# Predictions of a model fitted to DFT for real and hypothetical materials (not first-principles results)

[ML-r²SCAN+U] triclinic Ta2NbV3Ir18 (P1) (remark: without LO-TO splitting): highest Γ-point phonon frequency = 247 cm-1